compound, symmetry, system, theory, remark, result
Pd in Ti at 750 K, -, -, ML-r2SCAN meta-GGA, -, grain boundary segregation free energy -0.32 eV
Ni₅PdBi₃, "P6₃/mcm, no. 193", -, ML-r2SCAN meta-GGA, -, formation energy 0.10 eV per atom
Zn₂BiAs₃, "P4₁, no. 76", -, ML-r²SCAN+rVV10, -, modulus of rigidity (G) 29.4 GPa
Co₃F₈·2H₂O, "P-1, no. 2", -, ML-HSE06 hybrid DFT, -, estimated bandgap energy 1.79 eV
Sr₂MnZrO₆, "P2₁/c, no. 14", at a temperature of 300 K, ML-r²SCAN+U, -, lattice thermal conductivity κ_pure of isotopically pure material 4.0 W m-1 K-1
Pd host with Sc solute at T = 650 K, -, -, ML-r2SCAN meta-GGA, -, grain boundary segregation free energy -0.06 eV
Sr2AmNbO6, P-1, -, ML-r2SCAN meta-GGA, -, bulk elastic modulus 138 GPa
ZnMoTeO₆, "P2₁2₁2, no. 18", "Mo-site Nb, at the allowed chemical potentials that minimize its formation energy", ML-r²SCAN+rVV10 with HSE06 band edges, further charges may be stable, defect formation energy at mid-gap 1.73 eV
cubic AcH₂(110) on top of orthorhombic PdSe₂(001), -, -, ML-r²SCAN+rVV10 with HSE06 band edges, this method failed a lab check, Schottky barrier to the conduction band 0.28 eV
CsCa₂W₂ReO₁₂, "P1, no. 1", -, ML-r²SCAN and HSE06, -, ε_inf 3.10
"interface of β-(AlₓGa₁₋ₓ)₂O₃ (x = 0.625) with β-Al₁.₂₅In₀.₂₅Ga₀.₅O₃, pseudomorphic on β-Ga₂O₃(001)", -, -, an ML model of a dielectric-dependent hybrid + spin-orbit coupling, this method failed a lab check, band offset CBM(β-Al₁.₂₅In₀.₂₅Ga₀.₅O₃) − CBM(β-Al₁.₂₅Ga₀.₇₅O₃) -0.43 eV
crystalline ScVN2 on amorphous HfSiO4 with 4.5 O/nm² between them, -, -, ML-r2SCAN meta-GGA, a learned potential made the glass, rigid work of separation 2.86 J m⁻²
Ba5AgIn4, P4/mmm, (201) surface, ML-r2SCAN meta-GGA, -, work function Φ 2.59 eV
amorphous Fe49La35Hf16 oxide, -, -, ML-r²SCAN with HSE06's shift, a learned potential made the glass; this method failed a lab check, estimated Tauc band gap 4.32 eV
Ag₂Ni₂InSi₃, "Cm, no. 8", -, ML-r2SCAN meta-GGA, -, modulus of rigidity (G) 44.7 GPa
Ba₁₄Bi₂₃Se₆₃ glass, -, -, ML-r²SCAN+rVV10, a learned potential made the glass, Young's modulus (Y) 23.1 GPa
La₁₀AlZn₄Cu₆Au₅, "I-4m2, no. 119", -, ML-r2SCAN meta-GGA, -, formation energy -0.49 eV per atom
IrMo₂₃N₄₈, "C222, no. 21", -, ML-r2SCAN meta-GGA, -, formation energy -0.15 eV per atom
Sr4As4Pb4O15, P2/c, -, ML-r2SCAN meta-GGA, -, formation energy -1.98 eV per atom
"Y₃N/a-HfO₂ interface, with 2 O/nm² at the interface", -, -, ML-r2SCAN meta-GGA, a learned potential made the glass; this method failed a lab check, EWF 3.34 eV
amorphous Lu38Si31Zr20Hf11 oxide, -, -, ML-r²SCAN+rVV10, a learned potential made the glass, formation energy per atom (E_form) -3.49 eV per atom
La₃Si₃Ni₄Pt₈ (010), "Pnma, no. 62", -, ML-r2SCAN meta-GGA, -, H₂O adsorption energy using the regularized-restored SCAN (r²SCAN) functional -0.89 eV
Ba₆Nb₂S₁₁, "P-1, no. 2", -, ML-r2SCAN meta-GGA, without LO-TO splitting, ω_max(Γ) 431 1/cm
Y₄Al₆Ga₁₆Ni₃Ag₄ (10-11), "P-3m1, no. 164", -, ML-RPBE, -, hydrogen adsorption energy calculated with the RPBE functional -0.15 eV
Ba2Mn2OS2F2, I4/mmm, -, ML-r2SCAN meta-GGA, -, modulus of rigidity (G) 38.8 GPa
Pt host with H solute at T = 600 K, -, -, ML-r2SCAN meta-GGA, -, grain boundary segregation free energy -0.14 eV
Rb2MnP2S6, P21/c, -, ML-r²SCAN+rVV10, without LO-TO splitting, ω_max(Γ) 614 1/cm
ThNi2Ge2, I4/mmm, -, ML-r2SCAN meta-GGA, -, ω_p 4.71 eV
Bi3Co on amorphous HfO2, -, -, ML-r2SCAN meta-GGA, a learned potential made the glass, rigid work of separation 0.18 J m⁻²
NaYCd₂S₄, "P-3m1, no. 164", -, ML-HSE06+D3, -, estimated bandgap energy 2.97 eV
HgMg₂F₆ (010), "Immm, no. 71", -, ML-r²SCAN+rVV10, -, specific surface energy 0.68 J m⁻²
CrMnCO₄ (103), "Imma, no. 74", -, ML-r2SCAN meta-GGA, -, VBM depth below vacuum 4.82 eV